Output of a DFT surrogate for real and hypothetical materials:

formula  space group  system  theory  remark  result
Sr0.5Pb0.5Sn0.75Ti0.25O3/BiIn0.5Y0.5O3 heterostructure, coherently strained to (001)-oriented BaSnO3  -  -  an ML model of a dielectric-dependent hybrid + SOC  this method failed a lab check  hole barrier from the first layer into the second -0.3 eV
Ti3Pt on AlGaN2(0001)  -  -  ML-r2SCAN with HSE06 band edges  this method failed a lab check  electron barrier 0.7 eV
amorphous HfO2 with a crystalline Ti3RhN4 overlayer, with 2 O/nm² at the interface  -  -  ML-r²SCAN  a learned potential made the glass; this method failed a lab check  effective work function 4.6 eV
Ho2Er2GeTe3  P4mm  neutral Te vacancy, Te-rich  ML-r2SCAN+rVV10  -  formation energy 4.2 eV
NiAl(110) on BeAl2O4(100) (olivine structure)  -  -  ML-r2SCAN+rVV10  this method failed a lab check  work of separation 1.6 J/m²
BaSi2O2N2  Pbcn  K_Ba defect  ML-DD-RSH-CAM  further charges may be stable  transition level above valence band (0/-1) 1.3 eV
amorphous Sc0.8Mg0.2O1.4/GaN interface  -  -  ML-r2SCAN with hybrid band edges  a learned potential made the glass; this method failed a lab check  electron barrier 1.7 eV
Sr6Y6MgZn7O23  P212121  -  ML-r²SCAN  -  electronic permittivity 3.9
monolayer ZrSe2 on Co(0001)  -  -  ML-r2SCAN+rVV10 with HSE06 band edges  this method failed a lab check  electron barrier 0.3 eV
Au(111) [Fm-3m] on SiGe(110) [F-43m]  -  -  ML-r2SCAN+rVV10 with HSE06 band edges  this method failed a lab check  electron barrier 0.8 eV
BaSnS2(101) slab  Pnma  -  ML-r²SCAN  -  surface energy 0.3 J/m²
Ni3Sn4(20-1) [C2/m] deposited on Nb(100) [Im-3m], fit 3  -  -  ML-r2SCAN+rVV10  this method failed a lab check  work of separation 3.4 J/m²